Machine-learning estimates, not calculations

ML-HSE06 predicts that the V_Si defect immediately neighbouring a single Cl interstitial in 4H-SiC has a binding energy of the neutral pair of 5.77 eV.
ML-r2SCAN gives P interstitial carrying total charge 0 in AlAs (zinc-blende) an activation energy for migration of 0.96 eV.
ML-estimated HSE06 gives interstitial Cu and the H interstitial on neighbouring sites in monoclinic HfO2 (P21/c) (remark: shallow levels aren't counted) a distance of the +2/0 level below the conduction band of 2.05 eV.
surrogate r2SCAN gives substitutional Sc on the Zn sublattice diffusing with a Zn vacancy, q = -1 in ZnTe (F-43m) (zinc-blende) a migration barrier of 1.35 eV.
ML-HSE06 predicts that Hf on Zr's site next to Hf on Zr's site in zircon, ZrSiO4 has a neutral-state association energy of 0.02 eV.
estimated HSE06 gives the Mn_Ga substitutional defect immediately neighbouring the Ge-on-Zn substitution in InGaZnO4 (P2/m) (an ordered alloy) a binding energy when E_F lies at the conduction band's bottom of 0.08 eV.
ML-HSE06 predicts that the C_i-Cu_i complex in monoclinic ZrO2 (remark: shallow levels aren't counted) has a E(-1/-3) − E_VBM of 4.99 eV.
surrogate HSE06 gives the Li_Si-Sn_Ge pair in SiGe, ordered as zinc blende (the real alloy is random) a pair binding energy (Li_Si(-1) + Sn_Ge(0) → Li_Si–Sn_Ge(-1)) of 0.41 eV.
ML-HSE06 gives Pd on Si's site next to interstitial vanadium (V, which isn't a vacancy) in diamond cubic Si (Fd-3m) a binding energy (positive if they attract) (Pd_Si(0) + vanadium_i(+1) → Pd_Si–vanadium_i(+1)) of 1.26 eV.
surrogate HSE06 gives Ta migration by the interstitial mechanism in La2O3 (P-3m1) (hexagonal, charge +5) a hopping barrier for long-range diffusion of 1.88 eV.
ML-predicted HSE06 gives a nearest-neighbor pair of a chlorine atom at an interstitial site and a C_O substitution in β-Ga2O3 a pair binding energy for a Fermi level at mid-gap of 0.77 eV.
ML-HSE06 gives Zr in interstitial configuration with charge +4 in rhombohedral LaAlO3 a migration enthalpy of 2.73 eV.